formula; space group; system; method; remark; result
Ca2Rh2Al3; C2/m, #12; -; ML-r²SCAN; -; formation energy -0.74 eV per atom
a-ZnWGaOx (Zn:W:Ga = 71:19:10); -; -; ML-r²SCAN; a learned potential made the glass; DC dielectric constant 13.3
LiGaSi2As4; I-4, #82; H_i center; an ML model of the study of a defect (r2SCAN, against HSE06's band edges); further charges may be stable; ΔH_f of the defect at E_F = E_VBM + E_g/2 in its most favorable growth limit 1.69 eV
Sc2CaAg2; P4/mbm; -; ML-r²SCAN; -; modulus of rigidity (G) 15.4 GPa
β-(In0.125Ga0.875)2O3/β-Al1.25In0.25Ga0.5O3 on β-AlGaO3(010); -; -; an ML model of a dielectric-dependent hybrid + SOC; this method failed a lab check; E_c(second layer) - E_c(first layer) 1.04 eV
Sr4MnTiO8; Cmmm; -; ML-r2SCAN+U; -; m_e* 0.87 m₀
double-layer Hf3Se2; -; -; ML-r2SCAN+rVV10; this method failed a lab check; work of separation 0.502 J/m²
CaBiVO5; P1, #1; -; ML-r2SCAN+rVV10; -; estimated band gap E_g 3.07 eV
Y9In3Ga4As16(0001) surface; R-3m, #166; -; an ML model of the study of adsorption in HSE06+D4 (starting from r2SCAN+rVV10's structures); -; S adsorption energy (HSE06+D4) -0.17 eV
Sr4BTiO; Cmcm, #63; -; ML-r²SCAN; -; formation energy -0.74 eV per atom
double-layer HfTiTe4; -; -; ML-r2SCAN+rVV10; this method failed a lab check; work of separation 0.338 J/m²
K4SiO4; P-1, #2; -; ML-r²SCAN; -; ion-clamped dielectric constant (r²SCAN) 2.45
Al7Cu2Ni12Au6; P1, #1; -; ML-r²SCAN; -; estimated band gap E_g 0.00 eV
YCuSc4Se8; R3m; -; ML-r²SCAN; -; formation energy -1.78 eV per atom
InN(0001)A/ZrGeO4(112); -; -; ML-r2SCAN+rVV10 with HSE06 band edges; -; E_v(film) - E_v(substrate) 2.20 eV
CuAlGeS4; I-4; Nb on Cu's site, in the growth that favours it most; ML-r2SCAN with HSE06 band edges; further charges may be stable; defect formation energy E^f for a mid-gap Fermi level 3.59 eV
amorphous Sb30Ge22Se48; -; -; ML-r2SCAN+rVV10; a learned potential made the glass; tensile modulus 24.2 GPa
Pt(001)/B-terminated aluminium diboride-type AlB2(0001); -; -; ML-r2SCAN+rVV10; this method failed a lab check; work of separation 4.66 J/m²
a-Ge–Si–Te (32 at.% Ge, 40 at.% Si and 28 at.% Te); -; -; ML-r2SCAN+rVV10; a learned potential made the glass; tensile modulus 56 GPa
LaHo3Cd9Ga4Te17(102) surface; P43212, #96; -; ML-r2SCAN+rVV10; 4f levels left out; IP 4.72 eV
YP(100) on WB(001); -; -; ML-r2SCAN+rVV10; this method failed a lab check; work of separation 2.03 J/m²
LiY4Mg3(11-23) surface; R-3m, #166; -; ML-r²SCAN; -; vacuum work function 3.22 eV
CaTh2Ti3Si3; P4/mbm; (110) surface; ML-r²SCAN; -; surface energy 1.43 J/m²
TaRuFe2; I4/mmm; (001) surface; ML-r²SCAN; -; vacuum work function 4.13 eV
MgRh31; Pm-3m; Rh and Mg on each other's sites, charge: 0; ML-r²SCAN; -; formation energy of a close antisite pair 0.27 eV
Zr2MnGa8(110) surface; P4/mmm, #123; -; ML-r²SCAN; -; vacuum work function 4.25 eV
amorphous tin zirconium oxide (Sn0.83Zr0.17O2); -; -; ML-r2SCAN with HSE06's shift; "a learned potential made the glass; this method failed a lab check"; estimated Tauc gap energy E_T 2.77 eV
Na2YLuPb4Se8(11-1) surface; C2/c, #15; -; ML-r²SCAN; -; surface energy 0.35 J/m²
In4LaIr2TaO12; R-3, #148; neutral v_O center, μ_O at the O-rich limit; ML-r²SCAN; -; formation energy E_f 3.64 eV
LiGa(111)/RbDyS2(0001), lattice match 2; -; -; ML-r2SCAN+rVV10 with HSE06 band edges; "this method failed a lab check; 4f levels left out"; electron injection barrier 1.84 eV
BaReAsO7; P21, #4; -; ML-r²SCAN; -; m_e* 8.8 m₀
Ti4TaN4; I4/m, #87; -; ML-GGA-PBEsol; -; electrical resistivity at 300 K 30.5 μΩ cm